Estimates, from a fitted model

Columns: ML-estimated fundamental band gap [eV]; ML-estimated thermal conductivity λ [W/(m K)]; ML-estimated atomic volume [Å³]
BrLiO3: 5.7 1.43 13.27
Rb0.9Cs0.1Tl0.84Cl3: 2.6 0.51 31.7
Ba1.4Mn0.6As: 0.73 1.37 32.2
Ni0.71Zn0.29SiN2: 2.9 9.8 10.47
SrBaSiSe4: 3.2 0.79 29.1
K2SnI5.85Br0.15: 1.5 0.420 41.6
LaPrTe3: 0.9 0.95 33.0
Rb2Sn2Hg2.1Cd0.9S8: 2.4 0.497 28.0